1. GeAsTe2 (P4/mmm), (001) surface: ML-DFT-r2SCAN surface energy 0.18 J/m²
2. ZnVTi₂ (I4/mmm): ML-DFT-r2SCAN bulk modulus 114 GPa
3. NaP3O8 (P21/m), (10-1) surface: ML-DFT-r2SCAN ionization potential 7.82 eV
4. Li₂KRbS₂ (P4mm), (001) surface plane: ML-RPBE adsorption energy of N by RPBE 2.40 eV
5. C₇H₉AuN₄S₂ (P1̄): ML-r2SCAN+rVV10 hole mass 3.6 m_e
6. Cu (111) on HfSi₂ (101) (C49 type): ML-r2SCAN+rVV10 (remark: this method failed a lab check) work of separation 2.98 J/m²
7. Pb₃ZnAl₂Ba₄O₁₂ (P2₁/c): ML-r2SCAN+rVV10 shear modulus 35.8 GPa
8. a-Al₀.₉₄Zr₀.₀₆O₁.₂₉N₀.₁₆: ML-r2SCAN+rVV10 (remark: a learned potential made the glass) Young's modulus 168 GPa